Properties predicted by machine learning for known or invented materials:

ML-r2SCAN run on Tm6Ra2BaO12 (space group P-62m, no. 189), (10-10) surface finished: E_surf = 1.04 J m⁻²
ML-r2SCAN run on AlAu2Y6 (space group Immm, no. 71), (123) surface finished: E_surf = 1.14 J m⁻²
ML-r²SCAN+D4 run on SnCl (space group R-3m, no. 166), (0001) surface finished: E_surf = 0.06 J m⁻²
ML-r2SCAN run on Pt3SrSi2 (space group Imma, no. 74), (010) surface finished: E_surf = 0.98 J m⁻²
ML-r2SCAN run on Ga9Ru2Mg3 (space group Immm, no. 71), (100) surface finished: E_surf = 1.09 J m⁻²
ML-r2SCAN run on VScZr8C3N7 (space group P1, no. 1), (211) surface finished: E_surf = 1.71 J m⁻²
ML-r2SCAN run on AlFe2Nd (space group Pmma, no. 51), (013) surface finished: E_surf = 1.43 J m⁻²
ML-r2SCAN run on ZrLa3N4 (space group I4_1/acd, no. 142), (101) surface finished: E_surf = 0.98 J m⁻²